Calculated results with some random noise added

| Formula | System | Theory | 3D migration barrier [eV] |
|---|---|---|---|
| SeZn | interstitial Pt diffusion, q = 0 | approximate HSE06 | 0.56 |
| tetragonal O₃SrTi | interstitial Hf diffusion, q = +4 | approximate r2SCAN | 2.32 |